At the ML-r2SCAN and PBEsol+U level, InSbSeS2 [P3m1] shows an electronic permittivity of 12.2.

According to ML-HSE06, on the structure from r2SCAN+U, K2CoSnO4 [I-4] has an electronic permittivity of 3.06.